Surrogate-model predictions

Formula & Method & Remark & Result \\
\hline
hexagonal Co(10$\bar{1}$1) covered by hexagonal Ru(10$\bar{1}$0) & ML-r²SCAN+rVV10 & - & work of interfacial separation 4.8 J m-2 \\
oP$_{10}$-CrB$_4$(101) covered by cubic Fe(110) & ML-r²SCAN+rVV10 & - & work of interfacial separation 4.3 J m-2 \\
monoclinic MgGeO$_3$(11$\bar{1}$) covered by GaSe(0001) [P6$_3$/mmc] & ML-r²SCAN+rVV10 & - & work of interfacial separation 0.4 J m-2 \\
cubic CoSi$_2$(110) covered by tetragonal TiAl$_3$(001) & ML-r²SCAN+rVV10 & - & work of interfacial separation 3.8 J m-2 \\
hexagonal NbSe$_2$(0001) covered by hexagonal LiPd(10$\bar{1}$0) & ML-r²SCAN+rVV10 & - & work of interfacial separation 1.8 J m-2 \\
1T-PtTe$_2$(0001) covered by rock-salt ErAs(100) & ML-r²SCAN+rVV10 & - & work of interfacial separation 0.6 J m-2 \\
orthorhombic Ti$_3$B$_4$(001) covered by orthorhombic Co$_2$Si(100) & ML-r²SCAN+rVV10 & - & work of interfacial separation 5.6 J m-2 \\
P63/mmc Er(10-11) on Fm-3m Al(110) & ML-r²SCAN+rVV10 & - & work of interfacial separation 2.6 J m-2 \\
cubic Li$_3$Sb(111) covered by tetragonal NbTe$_4$(111) & ML-r²SCAN+rVV10 & this method failed a lab check: work of separation & work of interfacial separation 0.9 J m-2 \\
Pnma GeSe(100) on R-3m LaCuO2(01-12) & ML-r²SCAN+rVV10 & - & work of interfacial separation 0.6 J m-2 \\
Ir(001) deposited on N-terminated Ta$_2$N($\bar{1}$2$\bar{1}$1) & ML-r²SCAN+rVV10 & this method has passed no lab check, and failed one on pairs that react & work of separation (WoS) 5.1 J m-2 \\
R-3m PtTe(0001) on Pnnm CuSe2(001) & ML-r²SCAN+rVV10 & - & work of interfacial separation 0.5 J m-2 \\